| Compound | Functional | Remark | Result |
|---|---|---|---|
| interface of Hg0.625Zn0.375Se0.0625Te0.9375 with MgTe grown on CdTe(001) | ML-HSE06+SOC | this method failed a lab check | valence band step from MgTe to Hg0.625Zn0.375Se0.0625Te0.9375 1.03 eV |
| interface of GaSb with InxAl1−xAs (x = 0.75) grown on InAs0.875P0.125(001) | ML-HSE06+SOC | this method failed a lab check | valence band step from In0.75Al0.25As to GaSb 0.72 eV |
| interface of InxGa1−xAs (x = 0.5) with InAs grown on InP(001) | ML-HSE06+SOC | this method failed a lab check | valence band step from InAs to In0.5Ga0.5As -0.14 eV |
| interface of InAs1−xPx (x = 0.5625) with InxAl1−xP (x = 0.5) grown on GaP(001) | ML-HSE06+SOC | this method failed a lab check | valence band step from In0.5Al0.5P to InAs0.4375P0.5625 0.80 eV |
| interface of AlP1−xSbx (x = 0.8125) with In0.0625Al0.0625Ga0.875Sb grown on InAs(110) | ML-HSE06+SOC | this method failed a lab check | valence band step from In0.0625Al0.0625Ga0.875Sb to AlP0.1875Sb0.8125 -0.58 eV |
| interface of ZnxCd1−xSe (x = 0.4375) with Hg0.375Zn0.0625Mg0.5625Se grown on InP(001) | ML-HSE06+SOC | this method failed a lab check | valence band step from Hg0.375Zn0.0625Mg0.5625Se to Zn0.4375Cd0.5625Se 0.11 eV |
| interface of AlxGa1−xSb (x = 0.875) with Al0.25Ga0.75As0.0625Sb0.9375 grown on GaSb(001) | ML-HSE06+SOC | this method failed a lab check | valence band step from Al0.25Ga0.75As0.0625Sb0.9375 to Al0.875Ga0.125Sb -0.25 eV |
| interface of InxGa1−xSb (x = 0.25) with InAs grown on In0.8125Al0.1875As(001) | ML-HSE06+SOC | this method failed a lab check | valence band step from InAs to In0.25Ga0.75Sb 0.75 eV |
| interface of AlxGa1−xSb (x = 0.4375) with In0.0625Ga0.9375As0.1875Sb0.8125 grown on InAs(001) | ML-HSE06+SOC | this method failed a lab check | valence band step from In0.0625Ga0.9375As0.1875Sb0.8125 to Al0.4375Ga0.5625Sb -0.13 eV |
| interface of Si1−xGex (x = 0.03125) with Ge grown on GaAs(110) | ML-HSE06+SOC | this method failed a lab check | valence band step from Ge to Si0.96875Ge0.03125 -0.58 eV |
| interface of CdSe with Hg0.3125Zn0.125Cd0.375Mg0.1875Se grown on Zn0.5625Mg0.4375Te(001) | ML-HSE06+SOC | this method failed a lab check | valence band step from Hg0.3125Zn0.125Cd0.375Mg0.1875Se to CdSe -0.10 eV |
| interface of CdxMg1−xS (x = 0.4375) with Ge grown on InP(001) | ML-HSE06+SOC | this method failed a lab check | valence band step from Ge to Cd0.4375Mg0.5625S -2.29 eV |